| compound | symmetry | functional | conduction-band polaron mass [m_e] |
|---|---|---|---|
| CaAl2O(AsO3)2 | R-3c, #167 | ML-DFT (r2SCAN) | 4 |
| SrCaSeS | R3m, #160 | ML-r²SCAN+rVV10 and r²SCAN | 0.6 |
| LiGaSnSe4 | I-4, #82 | ML-r²SCAN+rVV10 and r²SCAN | 0.34 |
| La2Mg3ScAl3O12 | Imma | ML-DFT (r2SCAN) | 2.1 |
| CsY2CuS4 | Cmcm, #63 | ML-DFT (r2SCAN) | 1.0 |
| Ni5SiO7 | R3m, #160 | ML-DFT (r2SCAN) | 2.0 |
| ordered Cs0.5Rb0.5S | Immm, #71 | ML-r²SCAN+rVV10 and r²SCAN | 1.3 |
| KHSeO4 | P21/c | ML-DFT (r2SCAN) | 1.6 |
| LaSb2AuS2O4 | Pnma, #62 | ML-DFT (r2SCAN) | 0.8 |
| C3H8N2O6Zn | P2_1/c, #14 | ML-DFT (r2SCAN) | 10 |
| Be2Al8SiO16 | R3m, #160 | ML-DFT (r2SCAN) | 0.6 |
| La2InNbO7 | Imma, #74 | ML-DFT (r2SCAN) | 3.5 |